ML estimates for real and hypothetical materials

formula	functional	valence offset (film less substrate) [eV]
R-3c AlF3(10-14) on Ia-3 In2O3(110)	ML-r2SCAN+rVV10 with HSE06 band edges	-3.18
Li2CeP2(0001)/La3TaO7(110) heterointerface	ML-r2SCAN+rVV10 with HSE06 band edges	2.05
F-43m InSb(100) on C2/c Y2SiO5(10-1)	ML-r2SCAN+rVV10 with HSE06 band edges	4.16
PbS(110)/HgI2(001) heterointerface	ML-r2SCAN+rVV10 with HSE06 band edges	1.66
Pm-3m CsBr(110) on R3m InSe(0001)	ML-r2SCAN+rVV10 with HSE06 band edges	-0.62
AgInTe2(001)/trigonal SiO2(01-11) heterointerface, lattice match 2	ML-r2SCAN+rVV10 with HSE06 band edges	3.95
Sr3GaN3(0001)/BeO(10-10) heterointerface	ML-r2SCAN+rVV10 with HSE06 band edges	2.70
CuInO2(01-12)/CuCl(110) heterointerface	ML-r2SCAN+rVV10 with HSE06 band edges	-0.27
MgSiN2(120)/CrI3(0001) heterointerface	ML-r2SCAN+rVV10 with HSE06 band edges	-0.26
AlGaAs2(100) [zincblende (110)]/Bi2Al4O9(010) heterointerface	ML-r2SCAN+rVV10 with HSE06 band edges	2.58
BaHCl(001)/AlInAs2(100) [zincblende (110)] heterointerface	ML-r2SCAN+rVV10 with HSE06 band edges	-1.85
Fm-3m Na2S(111) on Pnma Ca2Ge(100)	ML-r2SCAN+rVV10 with HSE06 band edges	-3.32